Machine-learning estimates for materials that may not exist:

Within ML-r2SCAN, ScMnIr2 [P4/mmm] is found to have a Debye temperature T_D of 357 K.
Within ML-r2SCAN, Ge6S2N [P-3m1] is found to have an Im ε_inter at ħω = 0.5 eV of 6.4.
Within ML-r²SCAN+rVV10, Na2ZnSiTe4 [P-1] is found to have a F_vib(600 K) of -220 meV atom⁻¹.
Ra3Y2O5Cl2 [I4/mmm] was studied in ML-r2SCAN, where its slope of E_g versus pressure equals 16 meV/GPa.